A fitted model's guesses for possibly hypothetical materials (not first-principles results).

When CsY₂CuS₄ (Cmcm, No. 63) is calculated with ML-HSE06, the electronic permittivity is 5.4. When AgAsS₂O₈ (R3̄, No. 148) is calculated with ML-r²SCAN, the bulk modulus is 47 GPa. When the junction between β-Al₀.₇₅Ga₁.₂₅O₃ and β-AlGaO₃, pseudomorphic on β-Al₁.₂₅Ga₀.₇₅O₃(010) is calculated with an ML model of a dielectric-dependent hybrid + SOC (remark: this method failed a lab check), the electron barrier from the first layer into the second is 0.3 eV. We ran ML-r2SCAN+rVV10 on the (110) surface of Li₂MnSe₂ (Immm, No. 71) and found that its ionization energy is 4.9 eV. We ran ML-HSE06 on Sm₃YO₆ (P1̄, No. 2) (remark: 4f levels left out) and found that its predicted band gap is 5.4 eV. We ran ML-r2SCAN+rVV10 on As₀.₁₁Te₀.₇₃Se₀.₁₆ glass (remark: a learned potential made the glass) and found that its density is 5.5 g/cm³. When Sn₃C₄S₆F₁₆ (Pccn, No. 56) is calculated with ML-r2SCAN+rVV10, the energy of formation is -1.7 eV/atom. We ran ML-r2SCAN+rVV10 on the (110) surface of Ca (Im-3m) and found that its surface energy is 0.6 J/m2. When Pnma LaYO3(100) on P63/mmc InSe(0001) is calculated with ML-r2SCAN+rVV10 with HSE06 band edges, the valence offset (film less substrate) is -0.8 eV. We ran ML-HSE06 + SOC on the junction between Hg₀.₃₁₂₅Zn₀.₅₆₂₅Cd₀.₁₂₅S and ZnSe, pseudomorphic on AlAs₀.₆₈₇₅Sb₀.₃₁₂₅(110) (remark: this method failed a lab check) and found that its hole barrier from the first layer into the second is -0.3 eV. When the junction between β-AlIn₀.₂₅Ga₀.₇₅O₃ and β-LuGaO₃, pseudomorphic on β-Al₀.₂₅Ga₁.₇₅O₃(010) is calculated with an ML model of a dielectric-dependent hybrid + SOC (remark: this method failed a lab check), the electron barrier from the first layer into the second is 0.4 eV. We ran ML-r2SCAN+rVV10 on the (401̄) surface of ZnAlSiSb₃ (Cm, No. 8) and found that its ionization energy is 4.8 eV. We ran ML-r2SCAN+rVV10 on cubic LuN(100) covered by tetragonal In(001) (remark: this method failed a lab check) and found that its work of separation is 1.0 J/m². We ran ML-r²SCAN on the (310) surface of Cs₃Lu₆GaCo₂ (C222, No. 21) and found that its surface energy is 0.3 J/m2. When the (100) surface of Sr₇Si₂Ge₂C₄O₁₃ (Pnma, No. 62) is calculated with ML-r²SCAN, the ionization energy is 4.6 eV. We ran ML-r2SCAN+rVV10 on amorphous Co54Ca28Pb18 oxide (remark: a learned potential made the glass) and found that its formation energy is -2.0 eV/atom.